Predictions of a model fitted to DFT for real and hypothetical materials (not simulated directly)

We ran ML-r2SCAN+rVV10 with HSE06 band edges on I-4 Cu2MgSnSe4(100) with a Pmn21 Cu2MgSiS4(010) overlayer and found that its valence offset (film less substrate) is -0.21 eV.
We ran ML-r2SCAN+rVV10 with HSE06 band edges on R-3m RbTbSe2(0001) on Cmc21 BaMgF4(010) (remark: 4f levels left out) and found that its valence offset (film less substrate) is 7.01 eV.
We ran ML-r2SCAN+rVV10 with HSE06 band edges on Pmc21 AlInN2(100) [wurtzite (11-20)] with a P63/mmc WSe2(0001) overlayer and found that its valence offset (film less substrate) is 0.54 eV.
When P213 OsSi(110) on Fd-3m Ge(110), fit 2 is calculated with ML-r2SCAN+rVV10 with HSE06 band edges, the valence offset (film less substrate) is 0.05 eV.
We ran ML-r2SCAN+rVV10 with HSE06 band edges on Pnma SrCO3(101) with a Pnma Ca2Si(001) overlayer and found that its valence offset (film less substrate) is 5.19 eV.
We ran ML-r2SCAN+rVV10 with HSE06 band edges on Fm-3m NiO(100) with a Pna21 ZnGeN2(100) overlayer and found that its valence offset (film less substrate) is 0.18 eV.
When Fm-3m Li2Se(110) on P63/mmc TlInS2(10-10) is calculated with ML-r2SCAN+rVV10 with HSE06 band edges, the valence offset (film less substrate) is -0.61 eV.
When Fm-3m SrTe(100) with a Fm-3m SrS(100) overlayer is calculated with ML-r2SCAN+rVV10 with HSE06 band edges, the valence offset (film less substrate) is -1.07 eV.
We ran ML-r2SCAN+rVV10 with HSE06 band edges on Pmc21 AlInN2(100) [wurtzite (11-20)] with an Imma BaPbO3(110) overlayer and found that its valence offset (film less substrate) is -0.56 eV.
When F-43m YNiBi(110) with a Pnma Na2S5(110) overlayer is calculated with ML-r2SCAN+rVV10 with HSE06 band edges, the valence offset (film less substrate) is -1.73 eV.
When Pnma LaYO3(100) on P42/mnm TiO2(110) is calculated with ML-r2SCAN+rVV10 with HSE06 band edges, the valence offset (film less substrate) is -0.27 eV.
When Pm-3m SrTiO3(110) with a Pnma Ca2SiO4(010) overlayer is calculated with ML-r2SCAN+rVV10 with HSE06 band edges, the valence offset (film less substrate) is -0.48 eV.